{"compound": "body-centered cubic lithium(111)/B3 aluminum antimonide (110) junction", "method": "ML-r2SCAN+rVV10", "remark": "this method failed a lab check", "work of separation [J/m²]": 1.42}
{"compound": "cubic strontium sulfide (100)/cubic rubidium bromide (110) junction", "method": "ML-r2SCAN+rVV10", "remark": "this method failed a lab check", "work of separation [J/m²]": 0.34}
{"compound": "bcc cesium(100)/zircon-type hafnium silicate (100) junction", "method": "ML-r2SCAN+rVV10", "remark": "this method failed a lab check", "work of separation [J/m²]": 0.47}
{"compound": "cubic zirconium nitride (100)/orthorhombic calcium scandate (001) junction", "method": "ML-r2SCAN+rVV10", "remark": "this method failed a lab check", "work of separation [J/m²]": 1.47}
{"compound": "rhombohedral RbTbSe2(10-14)/orthorhombic copper cadmium germanium sulfide (010) junction", "method": "ML-r2SCAN+rVV10", "remark": "this method failed a lab check", "work of separation [J/m²]": 0.52}
{"compound": "P-AuBr(001)/trigonal zirconium diselenide (0001) junction", "method": "ML-r2SCAN+rVV10", "remark": "this method failed a lab check", "work of separation [J/m²]": 0.21}
{"compound": "trigonal magnesium bromide (0001)/cubic YNiBi(110) junction", "method": "ML-r2SCAN+rVV10", "remark": "this method failed a lab check", "work of separation [J/m²]": 0.25}
{"compound": "orthorhombic Y3Ge5(010)/cubic ytterbium(100) junction", "method": "ML-r2SCAN+rVV10", "remark": "this method failed a lab check", "work of separation [J/m²]": 2.05}